| Compound | Symmetry | Functional | Result |
|---|---|---|---|
| Sr2Al3RhCe3 | Cmmm | ML-r2SCAN | Pugh's ratio B/G 1.74 |
| Hf2N2S | P6_3/mmc | ML-r2SCAN | stiffness coefficient c44 81.7 GPa |